1. P-421m BaSe3(100) on F-43m GaAs(110): ML-r2SCAN+rVV10 with HSE06 band edges VBO (BaSe3 relative to GaAs) -0.83 eV